All values below are estimates from a machine-learned model of what the named method would give, not calculations or measurements. Some random noise has been added.

In this work, the relaxed work of separation for Ir(001)/ZrO2-ended cubic perovskite-type BaZrO3(001) with C at 1/3 monolayer coverage between film and substrate (remark: this method failed a lab check: a work of adhesion's change between two substrates) at the surrogate r2SCAN+rVV10 level is 1.75 J/m2.
In surrogate r2SCAN+rVV10, the relaxed work of adhesion associated with Sb(0001) on ruthenium diboride-type RuB2(110) with 5.3e14 atoms/cm² of B trapped beneath the film (remark: this method has passed no lab check, and failed one on pairs that react) is about 1.0 J/m².
The surrogate r2SCAN prediction for the relaxed separation energy per unit area of Tl(0001) on NbB(111) (CrB structure) with B at 8.5 atoms per nm² trapped beneath the film (remark: not checked against measurements) is 0.9 J/m².
In the case of the interface between Ir(111) and KCl(001) (rock salt structure) containing C at 2/3 monolayer coverage (remark: this method failed a lab check: a work of adhesion's change between two substrates), the work of separation from surrogate r2SCAN+rVV10 is about 0.4 J/m2.
The surrogate r2SCAN+rVV10 value of the work of separation (relaxed, with the impurity staying on whichever surface gives the lower energy) for a film of Pd(001) on PbF2(111) (fluorite structure) with 8.9e14 B atoms per square centimetre at the interface (remark: this method failed a lab check: a work of adhesion's change between two substrates) is 0.6 J/m².
Our surrogate r2SCAN estimate of the interfacial work of separation for the Pd(001)/B-ended Mo2B(001) (CuAl2 structure) interface with 1.3e15 Si atoms per square centimetre (remark: not checked against measurements) is 3.1 J/m².
Estimated separation energy per unit area (after relaxation, impurity kept on the side that minimizes the energy) for the Bi(0001)/V-ended 211 MAX-type V2AlC(0001) junction incorporating Cr at a dose of 1.3e15 cm^-2 (remark: this method has passed no lab check, and failed one on pairs that react) (surrogate r2SCAN+rVV10): about 2.31 J/m².
Going by surrogate r2SCAN+rVV10, the film-substrate work of separation (including relaxation, with the impurity remaining on the surface where it is more stable) for a layer of Tl(0001) on a substrate of MnP-type PtSi(011) with 2.6 atoms of Cl per square nanometre sandwiched between them (remark: this method has passed no lab check, and failed one on pairs that react) should be 0.8 J/m2.
In this work, the relaxed film-substrate work of separation for Au(001) on In2O3(110) (bixbyite structure) with 1.1e15 atoms/cm² of S where the two meet (remark: not checked against measurements) at the surrogate r2SCAN level is 0.5 J/m2.
The surrogate r2SCAN prediction for the work of separation (relaxed separated slabs minus the joined interface, per unit area, with the impurity on its preferred side) of a film of Pt(111) on rock salt-type LiCl(110) with B impurities at 4.1e14 cm⁻² at the interface (remark: not checked against measurements) is 0.4 J/m2.
The predicted interfacial work of separation (both surfaces relaxed, impurity retained by the one that binds it more strongly) for Ru(0001) in contact with B-ended ZrB2(0001) (aluminium diboride structure) across an interface containing B at an areal density of 2.6 nm^-2 (remark: this method has passed no lab check, and failed one on pairs that react), using surrogate r2SCAN+rVV10, is 4.9 J/m2.
For the relaxed separation energy per unit area of an overlayer of In(101) on Co2Si-type Ni2Si(210) with an amount of O equivalent to 1.00 ML at the buried interface (remark: not checked against measurements), surrogate r2SCAN yields 1.1 J/m².
Based on surrogate r2SCAN, the interfacial work of separation for Sr-ended cubic perovskite-type SrVO3(001) coated with In(101), with N at a dose of 6.9e14 cm^-2 at the boundary (remark: not checked against measurements) is estimated at 0.1 J/m².
